Estimates, from a fitted model

For each compound: ML-estimated mean atomic volume [Å³ per atom]; ML-estimated thermal conductivity [W/(m K)]; ML-estimated enthalpy of formation from the elements [eV per atom]; ML-estimated bulk modulus [GPa]
Pr12Ga6Cl17 27.3 2.56 -2.0 40
LiCu0.45Al0.0495Ga0.0005Co0.5O2 9.33 5.2 -1.6 100
Co3Nb2ZnO9 10.88 2.16 -2.1 170
GeSO3 14.89 3.57 -1.4 23
KCoF4 14.21 2.72 -2.5 45
Cu2Mo3S4 (P-1) 16.19 2.34 -0.63 110
Mo6H20Br14O9 16.86 1.49 -0.9 14
Na2CdI4 38.3 0.493 -1.1 13
RbTlC4N4 22.3 1.30 0.18 10
AgCa2(HPO4)(H2PO4)3·2H2O 10.31 1.24 -1.9 49
NiRh2Se3S 17.23 1.57 -0.45 90
KSr4AuDy4O4 (I4/mmm) 24.5 2.02 -1.9 53
Ce2B5H9N4O15 9.88 2.59 -1.8 42
Tm3Ba2Sb3As4Fe4 23.3 1.49 -0.9 59
Tb3PO3 17.10 2.54 -3.3 120
Ca2BaN2 20.6 2.31 -0.9 61
AlBa2O6Ta 12.80 4.49 -3.4 170
GeBr4O12 15.23 1.92 -0.21 26
Cu2H2Hg2O11Te2 12.05 2.10 -0.9 73
Sn13Rh4 21.9 11.1 -0.35 100
CuH6N3Si4 12.74 4.08 -0.23 26
TiPH9C6I3 15.62 1.83 -0.16 10
B3FeAsO4 11.13 7.3 -1.9 120
Tl2SeCl6 27.1 0.56 -0.75 20
CdPrGeO5 13.78 2.71 -2.4 120
GaY4I6 35.1 0.65 -1.4 26
NaEu3SiCl3Se4 (Pmna) 26.3 0.97 -2.0 36
W0.93Nb0.07O2.971 14.04 5.7 -2.2 90
Zr4Al6Mo 18.03 12.1 -0.50 120
POs2 13.54 17.1 -0.16 320
Pr2H11N4As2O14 10.60 1.09 -1.3 38
P3Gd5S6O7 16.74 1.90 -2.6 90